Machine-learning estimates, not calculations

At the surrogate HSE06 level, B substituting for C next to Ga substituting for C in 3C-SiC (space group F-43m) shows a binding energy for B_C(-1) + Ga_C(-1) → B_C–Ga_C(-2) of -0.43 eV. At the ML-predicted HSE06 level, the W_Al-V_O pair in α-Al2O3 shows a complex binding energy for total charge +5 of -2.34 eV. At the estimated HSE06 level, the nearest-neighbour configuration of Re on the Ga sublattice and one H atom in an interstitial position in β-Ga2O3 shows a binding energy of the complex formed via Re_Ga(0) + H_i(+1) → Re_Ga–H_i(+1) of 0.19 eV. According to ML-HSE06, Na on the Ge sublattice immediately neighbouring a single Ni interstitial in α-quartz GeO2 (space group P3121) has a binding energy (positive if they attract) (Na_Ge(-3) + Ni_i(0) → Na_Ge–Ni_i(-3)) of 1.13 eV.